Estimated by a model fitted to DFT

BaNb<sub>4</sub>O<sub>6</sub> (001) [P4/mmm] grown on NiAl (110) [Pm-3m] was studied in ML-r2SCAN+rVV10, where its separation work equals 1.5 J m⁻².
Within ML-r2SCAN+rVV10, Rh (111) [Fm-3m] grown on BeO<sub>2</sub>H<sub>2</sub> (101) [P2<sub>1</sub>2<sub>1</sub>2<sub>1</sub>] (remark: this method failed a lab check: work of separation) is found to have a separation work of 0.63 J m⁻².
MoTe<sub>2</sub> (0001) [P6<sub>3</sub>/mmc] grown on In<sub>6</sub>WO<sub>12</sub> (12-3-1) [R-3] was studied in ML-r2SCAN+rVV10, where its separation work equals 0.42 J m⁻².
WN (0001) [P-6m2] grown on Ba<sub>5</sub>Nb<sub>4</sub>O<sub>15</sub> (0001) [P-3m1] was studied in ML-r2SCAN+rVV10 (remark: this method failed a lab check: work of separation), where its separation work equals 1.16 J m⁻².
the Li (110)–TiO2-terminated BaTiO<sub>3</sub> (001) interface was studied in ML-r2SCAN+rVV10 (remark: this method failed a lab check: a work of adhesion's change between two substrates), where its ideal work of separation (W<sub>sep</sub>) equals 2.2 J m⁻².
Co<sub>2</sub>AlSi<sub>2</sub> (11-20) [P-3m1] grown on Al (111) [Fm-3m] was studied in ML-r2SCAN+rVV10, where its separation work equals 2.61 J m⁻².
NiB (111) [Cmcm] grown on CoAl (110) [Pm-3m] was studied in ML-r2SCAN+rVV10, where its separation work equals 4.06 J m⁻².
AuSn (10-10) [P6<sub>3</sub>/mmc] grown on ThP (100) [Fm-3m] was studied in ML-r2SCAN+rVV10, where its separation work equals 1.34 J m⁻².
Sc<sub>5</sub>Si<sub>3</sub> (10-10) [P6<sub>3</sub>/mcm] grown on Hf<sub>5</sub>Al<sub>3</sub>N (10-10) [P6<sub>3</sub>/mcm] was studied in ML-r2SCAN+rVV10, where its separation work equals 3.78 J m⁻².
Within ML-r2SCAN+rVV10, Pd (111) [Fm-3m] grown on ZrMo<sub>2</sub> (100) [Fd-3m] is found to have a separation work of 5 J m⁻².
Within ML-r2SCAN+rVV10, Nb (111) [Im-3m] grown on TaNi<sub>3</sub> (010) [Pmmn] is found to have a separation work of 5 J m⁻².
RuO<sub>2</sub> (100) [P4<sub>2</sub>/mnm] grown on ZrRu (110) [Pm-3m] was studied in ML-r2SCAN+rVV10, where its separation work equals 5.08 J m⁻².
the Ca (001)–HfGeO<sub>4</sub> (001) interface was studied in ML-r2SCAN+rVV10 (remark: this method failed a lab check: a work of adhesion's change between two substrates), where its ideal work of separation (W<sub>sep</sub>) equals 2.81 J m⁻².
HfS<sub>3</sub> (001) [P2<sub>1</sub>/m] grown on RbIO<sub>3</sub> (11-20) [R3m] was studied in ML-r2SCAN+rVV10, where its separation work equals 0.27 J m⁻².
Within ML-r2SCAN+rVV10, HfTe<sub>2</sub> (0001) [P-3m1] grown on MgAu (111) [Pm-3m] is found to have a separation work of 0.76 J m⁻².
Within ML-r2SCAN+rVV10, NbRu (110) [P4/mmm] grown on Mo<sub>5</sub>Si<sub>3</sub> (101) [I4/mcm] is found to have a separation work of 4.73 J m⁻².
Within ML-r2SCAN+rVV10, the Ba (110)–TiSi (110) interface (remark: this method has passed no lab check, and failed one on pairs that react) is found to have an ideal work of separation (W<sub>sep</sub>) of 1.64 J m⁻².
Ru (10-10) [P6<sub>3</sub>/mmc] grown on Ta (100) [Im-3m] was studied in ML-r2SCAN+rVV10, where its separation work equals 5.43 J m⁻².
Within ML-r2SCAN+rVV10, I4/m Nb21S8(110) on C2/m In2Ge2O7(110) (remark: this method failed a lab check: work of separation) is found to have a separation work of 3.06 J m⁻².
I4/m Ti5Te4(110) on P42/mnm MnF2(110) was studied in ML-r2SCAN+rVV10 (remark: this method failed a lab check: work of separation), where its separation work equals 0.67 J m⁻².
Within ML-r2SCAN+rVV10, CaMg<sub>2</sub>Sb<sub>2</sub> (0001) [P-3m1] grown on ZnGeAs<sub>2</sub> (110) [I-42d] is found to have a separation work of 0.78 J m⁻².
Within ML-r2SCAN+rVV10, P63/mmc AlTi4N3(0001) on P63/mmc Co(10-10) is found to have a separation work of 5.31 J m⁻².
SnSe (111) [Cmcm] grown on AlSb (110) [F-43m] was studied in ML-r2SCAN+rVV10, where its separation work equals 0.62 J m⁻².
Within ML-r2SCAN+rVV10, ThN (100) [Fm-3m] grown on La<sub>2</sub>Zr<sub>2</sub>O<sub>7</sub> (110) [Fd-3m] (remark: this method failed a lab check: work of separation) is found to have a separation work of 1.53 J m⁻².